| crystal | space group | method | reflectance trough wavelength [nm] |
|---|---|---|---|
| Sr2PtF3Sn4 | P-4m2 | ML-r2SCAN | 500 |
| RhZr<sub>4</sub> | No. 65 | ML-r2SCAN | 427 |